Learned estimates of DFT results for materials that may not exist (not first-principles results).

[ML-RPBE] WYBi (Fdd2), (010) surface: adsorption energy of O by RPBE = -2.15 eV
[ML-RPBE] CuFe2Al3 intermetallic (No. 65), (1 3 1) surface: adsorption energy of H by RPBE = -0.35 eV
[an ML model of the study of adsorption in HSE06 (starting from r2SCAN's structures)] BaZnSi2O6 (No. 15), (1 1 0) surface: adsorption energy of H by HSE06 = 1.19 eV
[an ML model of the study of adsorption in HSE06 (starting from r2SCAN's structures)] Ra3ZnRu2O9 (radium zinc ruthenium oxide) (No. 194), (10-10) surface: adsorption energy of H by HSE06 = -1.01 eV
[ML-RPBE] NpSc3Si2Ni6 (Pm), (121) surface: adsorption energy of CO by RPBE = -1.69 eV
[ML-RPBE] Zr19Te20 (zirconium telluride) (No. 13), (0 1 0) surface: adsorption energy of NH2 by RPBE = -1.32 eV
[ML-DFT (r2SCAN)] AgBO2 (Cc), (010) surface: adsorption energy of H by r2SCAN = 0.45 eV
[ML-DFT (r2SCAN)] Zr3MoN5 (zirconium molybdenum nitride) (No. 10), (1 1 1) surface: adsorption energy of Cl by r2SCAN = -2.13 eV
[ML-DFT (r2SCAN)] SrMg2Ni9 intermetallic (No. 127), (2 0 1) surface: adsorption energy of CO by r2SCAN = -2.40 eV
[ML-DFT (r2SCAN)] Y6PSe5 (C2/m), (201) surface: adsorption energy of OOH by r2SCAN = 1.46 eV
[an ML model of the study of adsorption in HSE06 (starting from r2SCAN's structures)] LiPtHg intermetallic (No. 216), (1 1 0) surface: adsorption energy of O by HSE06 = 0.97 eV
[ML-DFT (r2SCAN)] InMg4Ge (indium magnesium germanide) (No. 189), (11-20) surface: adsorption energy of H by r2SCAN = -0.40 eV
[ML-RPBE] Ca2ZnFe2Pt intermetallic (No. 176), (11-20) surface: adsorption energy of CH3 by RPBE = 0.43 eV
[an ML model of the study of adsorption in HSE06+D4 (starting from r2SCAN's structures)] Al2Mo3N4 (P-3m1), (01-13) surface: adsorption energy of OH by HSE06+D4 = -1.81 eV
[an ML model of the study of adsorption in HSE06 (starting from r2SCAN's structures)] Ta4GaC2 (Cmcm), (023) surface: adsorption energy of O by HSE06 = -2.53 eV
[ML-DFT (r2SCAN)] WMo2C4 (tungsten molybdenum carbide) (No. 71), (1 1 2) surface: adsorption energy of H by r2SCAN = -0.80 eV
[ML-RPBE] Li2ZnMn2V2SiO12 (No. 142), (1 1 0) surface: adsorption energy of CO by RPBE = -0.37 eV
[ML-RPBE] Ru4Si13 (ruthenium silicide) (No. 12), (0 0 1) surface: adsorption energy of H by RPBE = -0.39 eV
[ML-RPBE] PbBi2S4 (lead bismuth sulfide) (No. 166), (0001) surface: adsorption energy of O by RPBE = 2.28 eV
[ML-DFT (r2SCAN)] Ti4Al5 intermetallic (No. 139), (1 0 0) surface: adsorption energy of H by r2SCAN = -1.02 eV
[an ML model of the study of adsorption in HSE06+D4 (starting from r2SCAN's structures)] Mg3Ru3Ga2B (P-62m), (21-31) surface: adsorption energy of O by HSE06+D4 = -1.24 eV
[ML-RPBE] BaFe2Ge2 (barium iron germanide) (No. 139), (1 0 3) surface: adsorption energy of COOH by RPBE = -0.83 eV
[ML-DFT (r2SCAN)] YCu2Sn intermetallic (No. 62), (2 1 1) surface: adsorption energy of H by r2SCAN = -0.74 eV
[ML-RPBE] Cu3NbTe4 (copper niobium telluride) (No. 215), (1 0 0) surface: adsorption energy of N by RPBE = 1.76 eV
[ML-RPBE] LuGa (Pm-3m), (111) surface: adsorption energy of OH by RPBE = -1.90 eV
[ML-RPBE] Rb2Ba6Pd intermetallic (No. 164), (0001) surface: adsorption energy of C by RPBE = 3.52 eV
[ML-DFT (r2SCAN)] La6Au2NS (P21/c), (110) surface: adsorption energy of O by r2SCAN = -3.38 eV
[ML-RPBE] Ca2Sc3 intermetallic (No. 64), (1 0 0) surface: adsorption energy of O by RPBE = -3.28 eV
[ML-RPBE] Zr6MnGa2Fe9 (Amm2), (001) surface: adsorption energy of S by RPBE = -3.10 eV
[ML-RPBE] PbAg2GeS4 (P3121), (10-12) surface: adsorption energy of O by RPBE = 1.68 eV
[ML-RPBE] TiW2CoB3 (titanium tungsten cobalt boride) (No. 63), (0 2 1) surface: adsorption energy of CO by RPBE = -2.09 eV
[ML-DFT (r2SCAN)] NiSe (F-43m), (100) surface: adsorption energy of COOH by r2SCAN = -0.46 eV